Values estimated by a neural network (not simulated directly):

[ML-r2SCAN with HSE06 band edges] LuSi/β-Ga2O3(-201) Schottky junction (remark: this method failed a lab check): hole barrier = 4.60 eV
[ML-r2SCAN with spin–orbit coupling] ordered CoSb1.5As1.5 (R-3, rhombohedral): valence spin splitting coefficient α = 0.0000 eV Å
[ML-DFT-r2SCAN] Ru3Al3Ba (R-3, rhombohedral): Poisson ratio = 0.304
[ML-DFT-r2SCAN] TiScSbO6 (P-31c, trigonal): Debye temperature = 623 K